Machine-learning estimates for real and hypothetical materials (not first-principles results).

When a (202̄3) slab of AcBaGa (No. 186) is calculated with ML-r2SCAN+rVV10, the surface energy is 0.71 J/m2.
We ran ML-DFT (r2SCAN) on a (001) slab of MgSiP₂ (No. 115) and found that its surface energy is 0.96 J/m2.